Estimated by a model fitted to DFT

ML-HSE06 run on HfZrO4 [Pc], nearest-neighbour pair of one S atom in place of a host O atom and substitutional Na on the Zr site, an ordered alloy finished: binding energy (positive if they attract) (between neutral defects) = 3.94 eV
estimated r2SCAN run on Ti [P63/mmc], vacancy-assisted H on Ti sites (with V_Ti), hcp finished: migration enthalpy = 0.83 eV